Formula; Symmetry; Case; Method; Remark; Result
ZnO/InAlN (In content 6.25%) heterostructure, coherently strained to (0001)-oriented GaN; -; -; ML-HSE06 + spin-orbit coupling; this method failed a lab check; conduction band offset (In0.0625Al0.9375N relative to ZnO) 1.38 eV
KTa0.5Sb0.5O3/KTaO3 heterostructure, coherently strained to (001)-oriented LaGaO3; -; -; an ML model of a dielectric-dependent hybrid + spin-orbit coupling; this method failed a lab check; conduction band offset (KTaO3 relative to KTa0.5Sb0.5O3) -1.27 eV
rhombohedral CuAu4Ga2 intermetallic; R-3m; (10-17) face; ML-r2SCAN; -; electron work function 4.73 eV
trigonal Mn4Te2Pd2SeBr6; P-3m1; -; ML-HSE06; -; predicted electronic band gap 0.89 eV
FeCu4Al5; P4/mmm; -; ML-r2SCAN; -; G 70 GPa
Fm-3m NiSi2(110) on C2/m CuAl(10-1); -; -; ML-r2SCAN+rVV10; this method failed a lab check; W_sep 2.27 J/m^2
tetragonal Cu4Sn intermetallic; I4/m; (1 2 1) face; ML-RPBE; -; DFT-RPBE CO adsorption energy -0.53 eV
trigonal palladium zirconium telluride PdZr3Te6(2-1-12) slab; P-31m; -; ML-r2SCAN; -; electron work function 4.76 eV
Ca2OBr2; Pnma; (001) surface; ML-r2SCAN; -; valence band maximum below the vacuum level 6.40 eV
Cu24CdAl7Se32; C2; -; ML-r2SCAN; -; bulk elastic modulus 72 GPa
amorphous Al51Si26Ba23 oxynitride with 16% N; -; -; ML-r2SCAN+rVV10; a learned potential made the glass; Young modulus 88 GPa
monoclinic NH4AmHP3O10; P21/m; -; ML-GW (G0W0@r2SCAN); -; predicted electronic band gap 4.08 eV